Estimated by a model fitted to DFT

Calculations on the Nb₂Se₉ (001)/InGaAs₂ (001) [zincblende (100)] interface with ML-estimated r2SCAN+rVV10 yield a work of separation of 0.54 J/m².

With ML-estimated r2SCAN+rVV10, we obtain for the YbHg (100)/AuZn (100) interface a work of separation of 2.98 J/m².

With ML-estimated r2SCAN+rVV10, we obtain for the HfSi (001)/RbTmO₂ (101̄4) interface (remark: this method failed a lab check: work of separation) a work of separation of 1.51 J/m².

With ML-estimated r2SCAN+rVV10, we obtain for the SnO₂ (110)/AgAlTe₂ (101) interface a work of separation of 1.29 J/m².

With ML-estimated r2SCAN+rVV10, we obtain for Pb (001)/SrO-terminated SrTiO₃ (001) (remark: this method failed a lab check: a work of adhesion's change between two substrates) a work of separation of 0.4 J/m².

Calculations on Pm-3n W(100) on P213 CoSi(100) with ML-estimated r2SCAN+rVV10 yield a work of separation of 4.65 J/m².

With ML-estimated r2SCAN+rVV10, we obtain for the PaIr₃ (100)/HfIr₃ (110) interface a work of separation of 5.39 J/m².

With ML-estimated r2SCAN+rVV10, we obtain for the V₃B₂ (110)/NdMg₂ (111) interface a work of separation of 3.37 J/m².

Calculations on the TaN (101̄0) [P6̄2m]/Zr₂Si (211) interface with ML-estimated r2SCAN+rVV10 yield a work of separation of 4.29 J/m².

Calculations on the LuMg (111)/TmOI (001) interface with ML-estimated r2SCAN+rVV10 (remark: this method failed a lab check: work of separation) yield a work of separation of 0.87 J/m².

With ML-estimated r2SCAN+rVV10, we obtain for the Ti₄O₅ (101)/Bi (0001) interface a work of separation of 1.68 J/m².

With ML-estimated r2SCAN+rVV10, we obtain for the HoHg (110)/Sr₃SiO (100) interface (remark: this method failed a lab check: work of separation) a work of separation of 1.33 J/m².